| Formula | Space group | Theory | Predicted energy band gap [eV] |
|---|---|---|---|
| KSrP | #189 | ML-DD-RSH-CAM with spin-orbit coupling | 2.03 |
| Ba3Zn2O5 | #63 | ML-DD-r²SCANH with spin-orbit coupling | 4.26 |
| C19H15O2P | P-1 | ML-DD-RSH-CAM with spin-orbit coupling | 5.65 |
| Si14H9ClN2 | P21 | ML-HSE06 | 2.07 |
| Mg4Be2BN5 | #176 | ML-HSE06 | 3.19 |
| CdGa4As4S | R3m | ML-HSE06 | 1.29 |
| CaFe4O5 | #36 | ML-HSE06 | 2.00 |
| CeAgVO5 | #15 | ML-HSE06 | 2.94 |
| BeC10N2H8Br2 | #2 | ML-HSE06 | 2.69 |
| ZnSeBr4 | #82 | ML-HSE06 | 3.01 |
| SiAs2Se5 | C2 | ML-G0W0 with spin-orbit coupling | 2.23 |
| Cs5Zn2Te4AsPd2 | #18 | ML-HSE06 | 1.31 |